At the ML-r²SCAN+rVV10 level, Si18H18Rh2O6 (P-1) shows a hole mass of 1.83 m_e.